# Predictions of a model fitted to DFT for possibly hypothetical materials (not first-principles results)

Calculations on C14H12CuN4O4 (space group P21/c) with ML-r2SCAN+rVV10 yield a hole effective mass of 14.4 m_e. Calculations on a-Hf0.6Zr0.3Ti0.1O2 with ML-r2SCAN with HSE06's shift (remark: a learned potential made the glass; this method failed a lab check) yield an estimated Tauc band gap of 4.48 eV. With ML-r2SCAN with HSE06 band edges, we obtain for a germanium dopant on a bismuth site in monoclinic bismuth arsenate (BiAsO4) (space group P21/c) (in the growth regime where the defect forms most readily) (remark: further charges may be stable) a defect formation energy with EF halfway between the VBM and CBM of 2.12 eV. Calculations on BaSO3 (space group R3c) with ML-r2SCAN yield a bulk elastic modulus of 45.0 GPa. Calculations on orthorhombic Ti2GdO3F3 (space group Cmmm) with ML-r2SCAN yield a plasma energy ħω_p of 1.61 eV. Calculations on tetragonal Y3AlGe4Au4Se16 (space group I-4) with ML-r2SCAN and HSE06 yield a static εr of 15.7. With ML-HSE06+SOC, we obtain for the interface of CdSe0.75S0.25 with InP on a (001) ZnTe substrate (remark: this method failed a lab check) a CBO (InP relative to CdS0.25Se0.75) of 0.18 eV. Calculations on a neutral O vacancy in Pb6SmO7 (space group R-3) (O-rich) with ML-r2SCAN+rVV10 yield an E_f of 3.18 eV. With ML-r2SCAN, we obtain for AlZr6N4 (space group P63/mmc) an estimated Eg of 0.00 eV. With ML-r2SCAN with HSE06 band edges, we obtain for HfMo2 in contact with AlGaAs2 (001) (remark: this method failed a lab check) an electron Schottky barrier of 0.76 eV. With ML-r2SCAN+rVV10, we obtain for orthorhombic molybdenum hexafluoride (211) a specific surface energy of 0.12 J/m^2. Calculations on orthorhombic CuCo5Sc6 (space group Cmmm) with ML-r2SCAN yield a bulk elastic modulus of 97 GPa.